Surrogate-model predictions

ML-DFT-HSE06 gives Ag on Si's site next to Se on Si's site in diamond cubic Si (Fd-3m) an E_bind for neutral defects (positive means attraction) of 2.24 eV.

ML-estimated DFT-HSE06 gives Ti on the Ga site paired with C on the Ga site in wurtzite GaN (P6₃mc, #186) an E_bind for (C_Ga–Ti_Ga)⁰ from C_Ga⁺ + Ti_Ga⁰ + e⁻ (positive means attraction) of 0.64 eV.

ML-predicted DFT-HSE06 predicts that Mg on Al's site next to Sn on Al's site in wurtzite AlN (P63mc) has an E_bind for EF = Ev + Eg/2 (positive means attraction) of 0.56 eV.

surrogate DFT-HSE06 gives P on the N site paired with O on the N site in β-N₄Si₃ an E_bind for (O_N–P_N)³⁻ from O_N³⁻ + P_N⁰ (positive means attraction) of 0.87 eV.

ML-estimated DFT-HSE06 predicts that W on the Hf site paired with C on the O site in monoclinic HfO₂ has an E_bind for (C_O–W_Hf)²⁻ from C_O²⁻ + W_Hf⁰ (positive means attraction) of 0.7 eV.

ML-DFT-HSE06 predicts that an interstitial F atom paired with S on the O site in monoclinic O₂Zr (P2₁/c, #14) has an E_bind for (S_O–Fᵢ)³⁺ from S_O⁴⁺ + Fᵢ⁻ (positive means attraction) of 2.21 eV.

surrogate DFT-HSE06 gives Cl on C's site next to N on C's site in 4H-SiC (P63mc) an E_bind for (Cl_C–N_C)³⁺ from Cl_C²⁺ + N_C⁺ (positive means attraction) of -0.68 eV.

surrogate DFT-HSE06 gives Fe on the Zr site paired with Br on the O site in zircon-type O₄SiZr an E_bind for p-type limit, EF = Ev (positive means attraction) of -0.1 eV.

surrogate DFT-HSE06 predicts that an interstitial Na atom paired with an interstitial Co atom in cubic C (Fd-3m, #227) has an E_bind for n-type limit, EF = Ec (positive means attraction) of 2.13 eV.

ML-estimated DFT-HSE06 predicts that an interstitial Mn atom paired with Be on the Al site in alpha-Al₂O₃ has an E_bind for (Be_Al–Mnᵢ)³⁺ from Be_Al⁰ + Mnᵢ³⁺ (positive means attraction) of 2.37 eV.

ML-estimated DFT-HSE06 gives Zn on the Zr site paired with Al on the Hf site in monoclinic ordered Hf₀.₅Zr₀.₅O₂ (Pc, #7) (atomically ordered alloy) an E_bind for (Al_Hf–Zn_Zr)³⁻ from Al_Hf⁻ + Zn_Zr²⁻ (positive means attraction) of 0.01 eV.

ML-DFT-HSE06 gives Si on the Ga site paired with Se on the P site in 3C-GaP an E_bind for (Se_P–Si_Ga)²⁺ from Se_P⁺ + Si_Ga⁺ (positive means attraction) of -0.62 eV.

ML-estimated DFT-HSE06 predicts that an interstitial Li atom paired with an interstitial Be atom in cubic O₃Y₂ has an E_bind for (Beᵢ–Liᵢ)⁺ from Beᵢ⁰ + Liᵢ⁺ (positive means attraction) of 0.22 eV.

estimated DFT-HSE06 gives Ta on the Ge site paired with C on the O site in quartz-type GeO₂ an E_bind for (C_O–Ta_Ge)⁵⁺ from C_O³⁺ + Ta_Ge⁺ + h⁺ (positive means attraction) of -0.95 eV.

estimated DFT-HSE06 predicts that W on the Ga site paired with Se on the O site in monoclinic Ga₂O₃ has an E_bind for (Se_O–W_Ga)²⁺ from Se_O⁰ + W_Ga²⁺ (positive means attraction) of -0.05 eV.